{"compound": "YCu2AsO5", "space_group": "P-1", "system": "at 300 K", "method": "ML-r2SCAN", "upper cut-off frequency enclosing 90% of the integrated spectral thermal conductivity κ(ω) [cm-1]": 170}